Estimated by a model fitted to DFT

Task: estimate the estimated r2SCAN+rVV10 result for P-6m2 TaN(10-10) grown on Pnma LaLuO3(100) (remark: this method failed a lab check: work of separation).
Answer: work of separation 1.47 J/m²